Estimates, from a fitted model

For each compound: ML-estimated band gap [eV]; ML-estimated bulk modulus B [GPa]; ML-estimated shear modulus [GPa]; ML-estimated volume per atom [Å³]; ML-estimated heat conductivity [W/mK]
DyInHg$_{2}$Se$_{5}$, 1.5 42 17.9 26.9 0.57
HfCoSb0.9As0.1, 0.9 150 86 18.16 9.7
KScSe$_{2}$, 2.4 44 27.2 25.8 2.75
Nb$_{2}$O$_{2}$(Se$_{2}$O$_{5}$)(SeO$_{3}$)$_{2}$, 3.7 30 24.5 14.48 2.09
Cs$_{3}$PSe$_{2}$O$_{2}$, 3.3 17 7.2 30.8 0.58
Cs4Mg(SiSe3)2 (C2), 3.0 18 8.4 34.4 0.492
V$_{4}$In$_{3}$CuO$_{11}$, 1.1 180 65 11.23 4.31
AuCl$_{2.7}$Br$_{0.3}$, 1.9 15 6.4 26.8 1.02
BaBe$_{2}$Cd$_{2}$Te$_{5}$, 2.1 38 19.3 29.2 0.84
Rb$_{4}$CdCI$_{7}$, 3.1 11 5.4 41.9 0.360
TeSn2O5, 3.0 80 39.6 14.53 3.19
La$_{4}$NbFe$_{3}$O$_{13}$, 2.2 160 68 12.67 2.72
SrSnCu$_{2}$Se$_{4}$, 1.6 43 20.3 25.1 0.86
SnBeP$_{2}$, 1.6 80 52 19.68 19.3
RbCeGeS$_{4}$, 2.6 27 14.4 26.9 1.07
Cs$_{2}$CuI$_{2}$Cl$_{2}$, 1.7 14 5.5 37.3 0.481
BaFeAuO$_{3}$F$_{2}$, 1.9 73 29.2 14.70 2.41
Li$_{3}$CaZnB$_{7}$O$_{14}$, 4.9 58 39.9 9.72 2.50
SrCr4O13, 1.7 29 14.1 15.17 1.92
ScCoO$_{3}$, 1.7 220 109 9.44 7.3
RbPbI1.65Br1.35, 2.2 15 7.1 39.9 0.273
AgC$_{3.9}$Li$_{0.1}$N$_{3}$, 4.0 20 5.2 15.39 1.93
K$_{2}$In$_{3}$GaBi$_{2}$Se$_{10}$, 1.8 24 13.1 29.2 0.480
EuYO$_{3}$, 3.9 150 68 14.49 4.54